Output of a DFT surrogate for real and hypothetical materials (not simulated directly):

We ran ML-r²SCAN on the (010) face of intermetallic YAuZn2Al (Imm2, no. 44) and found that its surface energy per unit area is 1.3 J m-2.
When Sr vacancy in Sr2Zn4BP5 (P-3m1) is calculated with ML-HSE (remark: further charges may be stable), the (0/−1) charge transition level above the VBM is 0.0 eV.
We ran ML-r²SCAN on a dilute Cu solute in Zr (P6/mmm) and found that its solution energy relative to the elemental solute is 0.6 eV.
We ran ML-r2SCAN+D4 on Sn4Ge4SeS7 (Pm, no. 6) and found that its compression modulus is 29 GPa.